Estimates, from a fitted model

Columns: ML-estimated hardness [GPa]; ML-estimated melting point [K]; ML-estimated thermal conductivity [W/(m K)]
Dy1 Ni1 S3 Sr1, 3.20, 1631, 1.57
Ni1 Y2, 2.58, 1116, 2.72
C2 Mo5 Si1, 11.9, 2395, 17.8
B0.65In0.35Sb0.57Bi1.35, 1.70, 645, 6.2
Ba7 Pd9, 1.89, 1155, 5.8
C1 N2 Si1, 22.2, 1374, 62
Mo5 Zn3, 6.0, 1762, 25.3
Cd1 Ge5 O17 Zr3, 9.6, 1740, 3.89